KCu2VSeS3 in Ama2, (120) surface by ML-DFT-r2SCAN => ionization energy 4.54 eV
Na₂BiSbO₆ (100) surface in P2₁/c by ML-DFT-r2SCAN => ionization energy 6.63 eV
TaBe3In3Se4O4 in I41md, (100) surface by ML-DFT-r2SCAN => ionization energy 4.84 eV
PtS2 in Pa-3, (100) surface by ML-DFT-r2SCAN => ionization energy 5.32 eV
gallium(III) telluride (Ga₂Te₃) in Fd3̄, (100)-oriented surface by ML-DFT-r2SCAN => ionization energy 5.14 eV
SiP₂O₄ (0001) surface in R3̄m by ML-r2SCAN+rVV10 => ionization energy 5.90 eV
ordered Mg₀.₇₅Zn₀.₂₅Te (010) surface in P1 by ML-DFT-r2SCAN => ionization energy 5.98 eV
Mg3Si6P8 in P4332, (100) surface by ML-DFT-r2SCAN => ionization energy 5.13 eV